Estimated by a model fitted to DFT

Compound  Space group  Case  Theory  Remark  Result
monoclinic ZrO2  -  complex of Al on the Zr site and substitutional Ta on the Zr sublattice  surrogate HSE06  shallow levels aren't counted  0/-1 transition level relative to the CBM (downward) 0.39 eV
monoclinic HfO2  P21/c  Ca atom occupying a Hf site beside Ca at a Hf site  ML-predicted HSE06  shallow levels aren't counted  -1/-2 level below the conduction band minimum 4.59 eV
alpha-Al2O3  R-3c  Cl replacing an O atom paired with substitutional Te on the O sublattice  surrogate HSE06  shallow levels aren't counted  charge transition level (+2/+1) below the conduction band minimum 6.28 eV